Output of a DFT surrogate:

Hg2TeOF4 in Cmcm, (013) surface by ML-r²SCAN+rVV10 => valence band maximum below the vacuum level 6.8 eV
Sc5Ac3O12 in I-43m, cubic, (110) surface by ML-r2SCAN => valence band maximum below the vacuum level 4.9 eV
HgGeO3 in Pnma, orthorhombic, (012) surface by ML-r2SCAN => valence band maximum below the vacuum level 7.0 eV
UY2Tl2S6 in C2/m, monoclinic, (010) surface by ML-r²SCAN+rVV10 => valence band maximum below the vacuum level 4.4 eV